Surrogate-model predictions

| Compound | Symmetry | System | Method | Result |
|---|---|---|---|---|
| SiO2 | P3221 | vanadium migration by the interstitial mechanism, α-quartz, charge +3 | ML-r2SCAN | migration barrier 0.64 eV |
| 2H-WSe2 | P63/mmc | Sb on W's site next to Zn on W's site | ML-HSE06 | pairing energy ((Sb(W)-Zn(W))^{-1} from Sb(W)^{-1} + Zn(W)^{0}, isolated defects minus complex) 0.24 eV |